Estimates, from a fitted model

ML-estimated room-temperature resistivity [μΩ cm]
CaNiB5 = 32
P4Re5 (#87) = 100
NiPtO2 (R-3m) = 9
Ga2LaPt5 = 44
Ag2Ir3LaMg9Si2 = 50
Cr3Ge2 = 350
NdRu1.71As1.9Mg0.1 = 110
Ho3Al0.85Ga0.15N = 54
La3Pt4Al4 = 90
Al8Cu4La = 22
BaPd2Tm2 = 52
NiPrSb2 = 90
Co2La4S5 = 190
B2Fe2SiTm = 110
MgSi = 44
GeZr (#225) = 66
B10Co29Si4Zn3 = 70
IrSZr2 = 130
Mn7Mo6 = 90
HfOSi = 44
Ge3Rh = 100
Sn2.4Al5.6Fe4Yb = 140
In13Ir4Mn3 = 62
CoFe2 = 8